Machine-learning estimates, not calculations

* low quartz (O₂Si), tin–zinc defect pair (Sn_Si–Zn_Si): ML-predicted HSE (remark: shallow levels aren't counted) (0/1−) thermodynamic transition level above the valence band edge 2.03 eV
* zinc-blende GeSi (#216), indium–germanium defect pair (In_Si–Geᵢ), chemically ordered alloy: ML-HSE (remark: shallow levels aren't counted) (1+/1−) thermodynamic transition level above the valence band edge 0.83 eV
* monoclinic O₂Zr, barium–indium defect pair (Ba_Zr–In_Zr): ML-predicted HSE Eb ((Ba_Zr–In_Zr)[3−] formed from Ba_Zr[2−] + In_Zr[1−], > 0 is attractive) -0.1 eV
* α-Al₂O₃ (#167), arsenic–iron defect pair (As_O–Fe_Al): surrogate HSE Eb ((As_O–Fe_Al)[2−] formed from As_O[1−] + Fe_Al[1−], > 0 is attractive) 0.13 eV
* A-type La₂O₃, chlorine–fluorine defect pair (Cl_O–Fᵢ): estimated HSE Eb ((Cl_O–Fᵢ)[1−] formed from Cl_O[0] + Fᵢ[1−], > 0 is attractive) 0.5 eV
* C (Fd-3m), Ge on C's site next to a vacancy of C: estimated HSE (remark: shallow levels aren't counted) (1−/2−) thermodynamic transition level above the valence band edge 3.04 eV
* HfO₂ (#14), Yᵢ diffusion, monoclinic, singly positive: ML-r²SCAN migration barrier 2.34 eV
* N₄Si₃ (#176), Srᵢ diffusion, β-phase, doubly positive: surrogate HSE migration barrier 0.16 eV
* BN (F-43m), Sr migration by the vacancy mechanism, zinc-blende, on B's site, paired with a vacancy of B, charge -4: ML-r²SCAN migration barrier 3.64 eV
* diamond cubic Si (Fd-3m), P on Si's site next to interstitial Na: ML-predicted HSE Eb (EF = Ev + Eg/2, > 0 is attractive) -0.54 eV
* 4H-CSi, gallium–carbon defect pair (Ga_C–Cᵢ): ML-predicted HSE Eb ((Ga_C–Cᵢ)[2+] formed from Ga_C[0] + Cᵢ[2+], > 0 is attractive) 2.15 eV
* CdTe (F-43m), Si migration by the interstitial mechanism, zinc-blende, charge +2: ML-HSE migration barrier 0.89 eV
* cubic GaP, cadmium–rhenium defect pair (Cd_Ga–Re_Ga): ML-estimated HSE Eb ((Cd_Ga–Re_Ga)[0] formed from Cd_Ga[1−] + Re_Ga[1+], > 0 is attractive) 0.47 eV
* cubic In₂O₃, sulfur–antimony defect pair (S_O–Sb_In): surrogate HSE (remark: shallow levels aren't counted) (8+/4+) thermodynamic transition level above the valence band edge 0.34 eV
* Pt (#225), Heᵢ diffusion, fcc: estimated r²SCAN migration barrier 0.66 eV
* β-Ga2O3 (C2/m), Na on Ga's site next to interstitial N: estimated HSE (remark: shallow levels aren't counted) (2+/1+) thermodynamic transition level above the valence band edge 0.61 eV
* 2H-MoS2 (P63/mmc), In on Mo's site next to N on S's site: surrogate HSE (remark: shallow levels aren't counted) (2−/3−) thermodynamic transition level above the valence band edge 1.15 eV
* Al₅O₁₂Y₃ (#230), Brᵢ diffusion, garnet, singly negative: ML-r²SCAN migration barrier 1.06 eV
* wurtzite GaN (#186), arsenic–yttrium defect pair (As_N–Y_Ga): estimated HSE Eb (neutral pair from neutral constituents, > 0 is attractive) -0.37 eV
* cubic Sc2O3 (Ia-3), vacancy of Sc next to interstitial Be: ML-predicted HSE Eb ((V_Sc–Beᵢ)[3+] formed from V_Sc[1+] + Beᵢ[2+], > 0 is attractive) 0.82 eV
* Si2N2O (Cmc21), Al on Si's site next to Li on Si's site: surrogate HSE (remark: shallow levels aren't counted) (1+/0) thermodynamic transition level below the conduction band edge 6.08 eV
* HfO₄Zr (#7), magnesium–cobalt defect pair (Mg_Zr–Coᵢ), chemically ordered alloy: surrogate HSE (remark: shallow levels aren't counted) (2−/3−) thermodynamic transition level above the valence band edge 5.26 eV
* CuAu-I ordered As₂GaIn, beryllium–scandium defect pair (Be_In–Sc_In), chemically ordered alloy: estimated HSE Eb (neutral pair from neutral constituents, > 0 is attractive) -0.02 eV
* GaInO₄Zn (#10), lithium–phosphorus defect pair (Li_Zn–P_Ga), chemically ordered alloy: ML-estimated HSE Eb (n-type limit, EF = Ec, > 0 is attractive) 0.73 eV
* anatase O₂Ti, silicon–hydrogen defect pair (Si_Ti–Hᵢ): surrogate HSE Eb ((Si_Ti–Hᵢ)[1+] formed from Si_Ti[0] + Hᵢ[1+], > 0 is attractive) 0.24 eV
* NTa (#187), lithium–vacancy pair moving on the tantalum sublattice, WC-type: estimated r²SCAN migration barrier 3.2 eV
* zinc-blende AsGa (#216), tin–zirconium defect pair (Sn_Ga–Zr_Ga): ML-HSE Eb ((Sn_Ga–Zr_Ga)[0] formed from Sn_Ga[1+] + Zr_Ga[1+] + 2 e⁻, > 0 is attractive) -0.26 eV
* O₄SiZr (#141), niobium–phosphorus defect pair (Nb_Zr–P_Si): ML-predicted HSE (remark: shallow levels aren't counted) (2+/1+) thermodynamic transition level below the conduction band edge 3.02 eV
* rutile GeO₂, nitrogen–phosphorus defect pair (N_O–P_O): ML-predicted HSE Eb ((N_O–P_O)[2+] formed from N_O[0] + P_O[2+], > 0 is attractive) 2.68 eV
* rhombohedral perovskite AlLaO₃, carbon–iodine defect pair (C_O–I_O): ML-predicted HSE Eb ((C_O–I_O)[3+] formed from C_O[2+] + I_O[1+], > 0 is attractive) 0.71 eV
* sphalerite (SZn), phosphorus–antimony defect pair (P_S–Sb_Zn): estimated HSE (remark: shallow levels aren't counted) (1−/2−) thermodynamic transition level above the valence band edge 3.15 eV